compound & functional & remark & formation energy relative to the pure elements [eV atom⁻¹] \\
\hline
a-Si$_{24.6}$Al$_{5.2}$Zr$_{5.2}$Hf$_{2.2}$O$_{43.9}$N$_{18.8}$ & ML-r2SCAN+rVV10 & a learned potential made the glass & -2.48 \\
tungsten-silicon metallic glass (97 at.% W and 3 at.% Si, density 2.555 g/cm³) & ML-r2SCAN+rVV10 & a learned potential made the glass & 0.57 \\
amorphous Al51La36Mg13 oxide & ML-r2SCAN+rVV10 & a learned potential made the glass & -3.40 \\
a-Ge$_{25.9}$Bi$_{5.6}$Na$_{5.6}$O$_{63}$ & ML-r2SCAN+rVV10 & a learned potential made the glass & -1.71 \\
niobium-germanium-antimony metallic glass (61 at.% Nb, 17 at.% Ge and 22 at.% Sb) & ML-r2SCAN+rVV10 & a learned potential made the glass & -0.21 \\
amorphous Sb76Ge7Se17 & ML-r2SCAN+rVV10 & a learned potential made the glass & 0.06 \\
nickel-iron-boron metallic glass (41 at.% Ni, 37 at.% Fe and 22 at.% B) & ML-r2SCAN meta-GGA & a learned potential made the glass & -0.03 \\
amorphous boron-nitrogen (65 at.% B and 35 at.% N, density 2.188 g/cm³) & ML-r2SCAN+rVV10 & a learned potential made the glass & -0.51 \\